Estimates for ideal, clean interfaces

Calculations on hexagonal Zr(0001)/triclinic Nb₂Se₉(001) with estimated r2SCAN+rVV10 (remark: this method failed a lab check: work of separation) yield a work of separation of 3.63 J/m². Calculations on tetragonal In(110)/orthorhombic Sr₂Ta₂O₇(010) with estimated r2SCAN+rVV10 (remark: this method failed a lab check: work of separation) yield a work of separation of 0.44 J/m². With estimated r2SCAN+rVV10, we obtain for I4/mmm In(001) on P63/mmc Cr2AlC(0001) a work of separation of 3.04 J/m². Calculations on Cmcm ScGe2(010) on P2/c ScTaO4(010) with estimated r2SCAN+rVV10 (remark: this method failed a lab check: work of separation) yield a work of separation of 1.09 J/m². With estimated r2SCAN+rVV10, we obtain for hexagonal NbN(101̄0)/orthorhombic ZrPtGe(101) a work of separation of 2.17 J/m². With estimated r2SCAN+rVV10, we obtain for cubic MgAg(110)/monoclinic Sc₂Si₂O₇(010) (remark: this method failed a lab check: work of separation) a work of separation of 1.1 J/m². With estimated r2SCAN+rVV10, we obtain for hexagonal Zr₅Ge₃(0001)/monoclinic Ni₃Sn₄(201̄) a work of separation of 2.9 J/m². Calculations on tetragonal AgGaTe₂(103)/hexagonal WS₂(0001) with estimated r2SCAN+rVV10 yield a work of separation of 0.21 J/m². With estimated r2SCAN+rVV10, we obtain for orthorhombic TiGe₂(111)/tetragonal LaCuOS(001) (remark: this method failed a lab check: work of separation) a work of separation of 1.69 J/m². Calculations on hexagonal NbAu₂(101̄1)/orthorhombic Co₂Si(101) with estimated r2SCAN+rVV10 yield a work of separation of 3.74 J/m². Calculations on Pm-3m BaNbO3(110) on P-3m1 CaZn2P2(0001) with estimated r2SCAN+rVV10 (remark: this method failed a lab check: work of separation) yield a work of separation of 0.74 J/m². With estimated r2SCAN+rVV10, we obtain for hexagonal Ti₃SiC₂(0001)/orthorhombic ZrSi(010) a work of separation of 4.17 J/m².